Estimates, from a fitted model

ML-estimated bulk modulus K [GPa]:
LiNa3(RhO3)2, 89
CaAl2B2O7, 98
Zr4FeC7O7, 111
ErMn2Pt2, 130
Hf0.9Zr0.1Si2 [Cmcm], 139
Zn3SbN, 84
ZnAgAsF, 70
Tm2V2Cr2O11, 144
LaMn [Im-3m], 40.6
AlFeTeCo, 81
Nd1.52Bi0.48Ir2O7, 182
LiN [Fm-3m], 49.8
K4MnHgTe2O8, 40.6
Li2Rh0.2Mo0.8O3, 85
SnC2, 170
CsNaV2O6 [Fdd2], 28.6
Ba4Ga6O13, 78
Ni4Sb7.43Sn4.57, 80
Fe1.8Cr0.2S3, 83
Cs0.8Rb0.2AlH8N4, 24.1
RbEu0.9Ca0.1Fe4As4, 50
CePt3Ge0.4Si0.6, 135
Li2Bi [I4/mmm], 29.6
ErOF [R-3m], 146
Ni2Mo3O, 293
NiFeAs0.15P0.85 [P-62m], 180
YbMn2Bi2, 39.2
PClOF8, 9.5
As4Ca2Pd4V [Pm], 99
Cs3MnH5 [I4/mcm], 11.4
NbSiAlCu [P6_3/mmc], 152
Cs2FeBr4Cl, 13.3